These calculated values have been blurred a little, so none is exact.

Modelling Ta interstitial migration in zinc-blende gallium phosphide (net charge 0, unpaired electrons: 1) (remark: The search reached its limit of time before it had tried every likely hop, so a lower path is likelier than usual; If the spin changes on the way, to 3 unpaired electrons, the barrier in r2SCAN could be as low as 1.66 eV; If the spin changes on the way, to 3 unpaired electrons, the barrier in HSE06 could be as low as 1.70 eV) with approximate r²SCAN, one finds that the migration barrier (in all three dimensions) is about 2.14 eV.
What does approximate HSE give for the binding energy (positive if they attract) (Fermi level at mid-gap) of a pair made of As at the Si position and P at the Si position (AsSi–PSi) in zinc-blende Si0.5Ge0.5 (compositionally ordered alloy) (remark: As_Si–P_Si can rearrange into a lower defect; P_Si(+1) can rearrange into a lower defect)? about -0.13 eV.
Checked the approximate r2SCAN (VASP, relaxed, k points: 4, spin orbit: False) shift of the electron barrier for Sb for Si in plane 4 (site 1, with 4 Si as neighbours) at a contact of amorphous Ti0.50Si0.50 on Si, sample 11 and got -0.47 eV.
Density functional theory with approximate PBE0 puts the transition level above valence band (-1/-2) for a pair made of La at the Al position and a vacant O site (LaAl–VO) in α-alumina at 8.1 eV.
With approximate HSE, the metastable transition level below conduction band (0/-1) for a pair made of Li at the Zn position and a vacant Zn site (LiZn–VZn) in IGZO (P2/m, no. 10, compositionally ordered alloy) (remark: the host may rearrange around Li_Zn–v_Zn(0)) is 0.7 eV.
The approximate r²SCAN free energy of segregation to grain boundaries for Tl solute in Ti at 600 K is -0.2 eV.
This section concerns the AlGaAs2(001) [zincblende (100)]/SiO2(001) [I-42d] interface, whose work of separation in approximate r2SCAN+rVV10 is about 0.3 J/m².
For P-3m1 ZrS2(0001) on P21/c Ag2SiS3(10-1), approximate r2SCAN+rVV10 gives the work of separation as 0.31 J/m².
Approximate HSE predicts the migration barrier (along [0 0 1]) for Au interstitial migration in rutile tin dioxide (singly positive) to be 0.20 eV.
